Machine-learning estimates, not calculations

{"formula": "δ-NbN(100) deposited on cubic ZnS(111)A", "xc": "surrogate r2SCAN+rVV10", "remark": "this method failed a lab check: work of separation", "work per unit area to separate the interface into two free surfaces [J/m^2]": 0.94}
{"formula": "ZrS2(0001) deposited on SiO2(101) [P41212]", "xc": "surrogate r2SCAN+rVV10", "work per unit area to separate the interface into two free surfaces [J/m^2]": 1.32}